| Crystal | Symmetry | Case | Theory | Remark | Result |
|---|---|---|---|---|---|
| Zr2Ge | I4/mcm | (332) surface | ML-r²SCAN | - | electron work function 3.93 eV |
| β-Al0.5In0.25Ga1.25O3–β-Al0.75In0.25GaO3 heterointerface on a (001) β-Al1.25Ga0.75O3 substrate | - | - | an ML model of a dielectric-dependent hybrid + spin-orbit coupling | this method failed a lab check | band offset VBM(β-Al0.5In0.25Ga1.25O3) − VBM(β-Al0.75In0.25GaO3) 0.10 eV |
| PtS2 (platinum disulfide) | Pbca | - | ML-r2SCAN+rVV10 | without LO-TO splitting | top zone-centre optical mode 446 cm⁻¹ |
| a-Er0.6Ga0.4O1.5/SiGe interface | - | - | ML-r2SCAN with hybrid band edges | a learned potential made the glass; this method failed a lab check; 4f levels left out | conduction band offset (Er0.6Ga0.4O1.5 relative to SiGe) 1.36 eV |
| tetragonal BaTiO3(110)/Ta3N5(110) | - | - | ML-r2SCAN+rVV10 with HSE06 band edges | - | band offset VBM(BaTiO3) − VBM(Ta3N5) -2.09 eV |
| PdTe2 contact to Bi2Te3 monolayer | - | - | ML-r2SCAN+rVV10 with HSE06 band edges | this method failed a lab check | n-type SBH -0.37 eV |
| Al1 Ba1 Mo1 S12 | Pc | - | ML-GW (G0W0 from r2SCAN) | - | estimated energy band gap 2.60 eV |
| Ca2Al2SiO7 (C2AS) | P2_1 | - | ML-r²SCAN | - | static dielectric constant κ 9.8 |
| Y2Th6TiN2O | R3m | - | ML-GGA-PBEsol | - | estimated energy band gap 0.00 eV |
| TiAl(101)/β-silicon nitride-structured Si3N4(10−10) interface | - | - | ML-r2SCAN+rVV10 with HSE06 band edges | - | n-type SBH 3.07 eV |
| In3 Mo1 Pt12 | P4/mmm | - | ML-r²SCAN | - | estimated energy band gap 0.00 eV |
| K(110) on TaSi2(11−21) (C40 structure) | - | - | ML-r2SCAN+rVV10 | this method failed a lab check | ideal work of separation 0.98 J m⁻² |
| amorphous Ta0.71Zr0.25Nb0.04O2.375 | - | - | ML-r2SCAN+rVV10 | a learned potential made the glass | mass density ρ_m 7.02 g cm⁻³ |
| Fr2TlAm2Zr4O14 | Cmmm | - | ML-HSE | - | estimated energy band gap 0.80 eV |
| Ba1 Ga2 Ge2 K2 N4 O11 | R3m | Al_Ge | ML-HSE | further charges may be stable | acceptor ionization energy (0/-1) 1.09 eV |
| K(110)/InTaO4(010) interface | - | - | ML-r2SCAN+rVV10 | this method failed a lab check | ideal work of separation 1.04 J m⁻² |